Calculated results with some random noise added

{"formula": "β-Si3N4", "case": "C on N's site next to Mg on Si's site", "xc": "approximate HSE06", "remark": "C_N–Mg_Si can rearrange into a lower defect", "transition level above valence band (0/-1) [eV]": 1.85}
{"formula": "α-quartz SiO2", "case": "Mg-on-Si substitution in the first coordination shell of one Al atom in place of a host Si atom", "xc": "approximate HSE06", "binding energy with the Fermi level at mid-gap [eV]": -1.34}